Estimated by a model fitted to DFT

* monoclinic HfO2 (P21/c), Lu on Hf's site next to a vacancy of Hf: surrogate HSE06 E_B (neutral) 0.87 eV
* ZrO2, -2 state of S_i, tetragonal: ML-predicted HSE06 activation energy for migration 1.28 eV